Estimated by a model fitted to DFT

ML-predicted r2SCAN+rVV10 run on I4/mmm NbPd3(001) on Fm-3m CaF2(110) (remark: this method failed a lab check: work of separation) finished: work of interfacial separation = 1 J/m2
ML-predicted r2SCAN+rVV10 run on P6₃/mmc Ti (10-10) on top of F-43m YPtSb (110) (remark: this method failed a lab check: work of separation) finished: work of interfacial separation = 2.9 J/m2
ML-predicted r2SCAN+rVV10 run on Pd (001) coating on PdSi (011) (MnP structure) (remark: this method has passed no lab check, and failed one on pairs that react) finished: work of separation (WoS) = 3.9 J/m2
ML-predicted r2SCAN+rVV10 run on Pm-3n Mo₃Ge (100) on top of Cmcm CrB (111) finished: work of interfacial separation = 4 J/m2
ML-predicted r2SCAN+rVV10 run on R-3m AgInO₂ (01-12) on top of Aea2 Si₂CN₄ (100) finished: work of interfacial separation = 1.4 J/m2
ML-predicted r2SCAN+rVV10 run on Pnma Ni₂Si (101) on top of C2/c Cu₆Sn₅ (001) finished: work of interfacial separation = 2.6 J/m2
ML-predicted r2SCAN+rVV10 run on I4₁/amd WB (001) on top of Cmcm TaB (111) finished: work of interfacial separation = 4.9 J/m2
ML-predicted r2SCAN+rVV10 run on Cmcm YGe3(001) on R-3m Pt3Te4(0001) finished: work of interfacial separation = 1 J/m2